Q: What does ML-r2SCAN with HSE06's shift give for amorphous 51La₂O₃·49Bi₂O₃ (remark: a learned potential made the glass; this method failed a lab check)?
A: The predicted Tauc bandgap E_g is 3.27 eV.

Task: estimate the ML-r2SCAN+rVV10 result for amorphous Sb31Si25Te39Ge5 (remark: a learned potential made the glass).
Answer: formation energy E_f 0.08 eV atom⁻¹

Task: estimate the ML-r2SCAN+rVV10 result for the Sb–Se exchange defect in SbSe in Fm3̄m, #225 (charge: 0).
Answer: total energy change on exchanging the positions of two nearby atoms 0.24 eV

Q: What does ML-HSE06 with spin–orbit coupling give for an InAs/In₀.₄₃₇₅Al₀.₃₁₂₅Ga₀.₂₅P heterostructure, strained to InP (001) (remark: this method failed a lab check)?
A: The VBO (InAs relative to In₀.₄₃₇₅Al₀.₃₁₂₅Ga₀.₂₅P) is 0.54 eV.

Task: estimate the ML-r2SCAN result for a MgPd contact to β-Ga₂O₃(001).
Answer: interface energy E_int -1.02 J m-2

Q: What does ML-DD-RSH-CAM give for Hf incorporated on the Y sublattice in Cs₃Y(PO₄)₂ in P2₁, #4 (remark: further charges may be stable)?
A: The transition level ε(+/0) measured from the VBM is 7.49 eV.

Q: What does ML-HSE06 give for Pt vacancy in Ta2Pt3S8 in Pbam (remark: further charges may be stable)?
A: The transition level ε(0/-) measured from the VBM is 0.69 eV.

Task: estimate the ML-r2SCAN+rVV10 with HSE06 band edges result for 4H SiC(0001)A on Cmc21 SrBi2Ta2O9(100).
Answer: VBO (SiC relative to SrBi₂Ta₂O₉) 1.22 eV